Estimated by a model fitted to DFT

R3m MoS2(0001) on R-3m SrCN2(11-20) by ML-predicted r2SCAN+rVV10 → work per unit area to separate the interface into two free surfaces 0.4 J/m2
rhombohedral KPrO₂(0001) covered by tetragonal MoSi₂(001) by ML-predicted r2SCAN+rVV10 (remark: this method failed a lab check: work of separation) → work per unit area to separate the interface into two free surfaces 0.4 J/m2
rhombohedral Ca₂AsI(0001) covered by trigonal BaMg₂P₂(0001) by ML-predicted r2SCAN+rVV10 → work per unit area to separate the interface into two free surfaces 0.2 J/m2
trigonal CdAs₂O₆(101̄1) covered by tetragonal Nb₄O₅(100) by ML-predicted r2SCAN+rVV10 (remark: this method failed a lab check: work of separation) → work per unit area to separate the interface into two free surfaces 3.6 J/m2
bcc Ta(100) covered by L12 NbRh₃(110) by ML-predicted r2SCAN+rVV10 → work per unit area to separate the interface into two free surfaces 5.4 J/m2
P-6m2 MoP(10-10) on Pm-3m Ca3BiN(110) by ML-predicted r2SCAN+rVV10 (remark: this method failed a lab check: work of separation) → work per unit area to separate the interface into two free surfaces 1.3 J/m2
Cmcm CrB(010) on P42/mnm ZnF2(110) by ML-predicted r2SCAN+rVV10 (remark: this method failed a lab check: work of separation) → work per unit area to separate the interface into two free surfaces 1.5 J/m2
orthorhombic BaZnOS(110) covered by bcc V(110) by ML-predicted r2SCAN+rVV10 (remark: this method failed a lab check: work of separation) → work per unit area to separate the interface into two free surfaces 2.9 J/m2
cubic AcH₂(110) covered by TiSi₂(001) (Cmcm) by ML-predicted r2SCAN+rVV10 → work per unit area to separate the interface into two free surfaces 1.3 J/m2
I-42d ZnSnP2(110) on F-43m CdS(110) by ML-predicted r2SCAN+rVV10 → work per unit area to separate the interface into two free surfaces 1.4 J/m2
cubic NaF(100) covered by tetragonal Nb₂₁S₈(100) by ML-predicted r2SCAN+rVV10 (remark: this method failed a lab check: work of separation) → work per unit area to separate the interface into two free surfaces 0.7 J/m2
monoclinic TaSe₃(102̄) covered by orthorhombic Zr₂Se(110) by ML-predicted r2SCAN+rVV10 → work per unit area to separate the interface into two free surfaces 2.7 J/m2
Fm-3m Cu(110) on P63/mmc Mo2GaC(0001) by ML-predicted r2SCAN+rVV10 → work per unit area to separate the interface into two free surfaces 4.2 J/m2
monoclinic TaSb₂(001) covered by hexagonal Nb₃Se₄(101̄0) by ML-predicted r2SCAN+rVV10 → work per unit area to separate the interface into two free surfaces 1.7 J/m2
hexagonal Cd(0001) covered by orthorhombic TiGe₂(010) by ML-predicted r2SCAN+rVV10 → work per unit area to separate the interface into two free surfaces 1.4 J/m2
TiSi(110) covered by Mo(110) by ML-predicted r2SCAN+rVV10 (remark: this method has passed no lab check, and failed one on pairs that react) → reversible work per unit area to separate the interface into two free surfaces 3.9 J/m2
Fddd TiGe2(010) on Fm-3m NaBr(100) by ML-predicted r2SCAN+rVV10 (remark: this method failed a lab check: work of separation) → work per unit area to separate the interface into two free surfaces 0.3 J/m2
orthorhombic Pt₂Ge₃(100) covered by hexagonal Co(101̄1) by ML-predicted r2SCAN+rVV10 → work per unit area to separate the interface into two free surfaces 3.3 J/m2
GaN(112̄0) covered by Pb(001) by ML-predicted r2SCAN+rVV10 (remark: this method failed its lab check) → reversible work per unit area to separate the interface into two free surfaces 0.8 J/m2
CsCl-type TmTl(110) covered by orthorhombic Pd₂B(101) by ML-predicted r2SCAN+rVV10 → work per unit area to separate the interface into two free surfaces 3 J/m2
fcc Ag(110) covered by tetragonal SrGa₄(101) by ML-predicted r2SCAN+rVV10 → work per unit area to separate the interface into two free surfaces 1.9 J/m2
rhombohedral KLaO₂(0001) covered by tetragonal RbN₃(001) by ML-predicted r2SCAN+rVV10 → work per unit area to separate the interface into two free surfaces 0.3 J/m2
rhombohedral Bi(0001) covered by orthorhombic NbB(111) by ML-predicted r2SCAN+rVV10 → work per unit area to separate the interface into two free surfaces 1.4 J/m2
hexagonal AlB₂(101̄2) covered by hexagonal Zr(101̄1) by ML-predicted r2SCAN+rVV10 → work per unit area to separate the interface into two free surfaces 5.2 J/m2